# Properties predicted by machine learning

formula, method, remark, work of separation (WoS) [J/m²]
"cubic ScPt(110) on top of hexagonal CaAgAs(0001), lattice match 2", ML-r2SCAN+rVV10, this method failed a lab check, 1.7
tetragonal NbAs(001) on top of hexagonal Be(0001), ML-r2SCAN+rVV10, this method failed a lab check, 4.0
P63/mmc Ru(10-11) on Pnma CaTiO3(001), ML-r2SCAN+rVV10, this method failed a lab check, 1.6
Pmn21 WTe2(001) on Cmc21 Si2N2O(110), ML-r2SCAN+rVV10, this method failed a lab check, 0.4
"β-Ta2N(10-10) on top of cubic MgSe2(100), lattice match 2", ML-r2SCAN+rVV10, this method failed a lab check, 2.8
monoclinic HfSe3(001) on top of orthorhombic AlGaN2(100) [wurtzite (11-20)], ML-r2SCAN+rVV10, this method failed a lab check, 0.4
orthorhombic CsO(010) on top of orthorhombic BaSiN2(010), ML-r2SCAN+rVV10, this method failed a lab check, 0.6
Fd-3m LuIr2(111) on P6/mmm ZrB2(0001), ML-r2SCAN+rVV10, this method failed a lab check, 6.2